Estimates for ideal, clean interfaces

With estimated r2SCAN+rVV10, we obtain for Ti2GaC(0001) on a V3Ge(100) substrate a work of separation per unit area of 4.22 J/m².
With estimated r2SCAN+rVV10, we obtain for Pd2Si(0001) on a MgO2H2(0001) substrate (remark: this method failed a lab check: work of separation) a work of separation per unit area of 0.59 J/m².
With estimated r2SCAN+rVV10, we obtain for FeSe2(010) on an AlInN2(010) [wurtzite (10-10)] substrate a work of separation per unit area of 0.84 J/m².
With estimated r2SCAN+rVV10, we obtain for Cmcm CrB(010) on Pm-3m Sr3BiN(100) (remark: this method failed a lab check: work of separation) a work of separation per unit area of 1.65 J/m².
With estimated r2SCAN+rVV10, we obtain for KLaTe2(0001) on a Na3Sb(0001) substrate a work of separation per unit area of 0.56 J/m².
Calculations on ZrSi2(021) on a Sr2Ge(100) substrate with estimated r2SCAN+rVV10 (remark: this method failed a lab check: work of separation) yield a work of separation per unit area of 1.1 J/m².
Calculations on P63/mmc Ti(10-11) on Pmc21 AlInN2(110) [wurtzite (10-10)] with estimated r2SCAN+rVV10 (remark: this method failed a lab check: work of separation) yield a work of separation per unit area of 3.43 J/m².
With estimated r2SCAN+rVV10, we obtain for Ta2C(01-11) on a ZnSe(110) substrate (remark: this method failed a lab check: work of separation) a work of separation per unit area of 1.6 J/m².